Estimates, from a fitted model

# ML-estimated Debye temperature Θ_D [kelvins]; ML-estimated volume per atom [Å³/atom]; ML-estimated formation enthalpy [eV/atom]; ML-estimated thermal conductivity k [W/(m K)]
Tb10IrAl3 | 210 27.0 -0.41 0.9
Lu0.8Tb0.2MnSi | 340 17.83 -0.63 3.1
Fe3Bi (P63/mmc, hexagonal) | 250 15.24 0.14 9
La3CoTe4 | 200 31.2 -1.50 1.1
Co2Lu7Se2 | 210 22.6 -0.82 1.4
CeRhB | 250 16.51 -0.71 5.4
Cu4MnLu | 290 14.64 -0.17 25
Si6H | 520 18.82 -0.02 12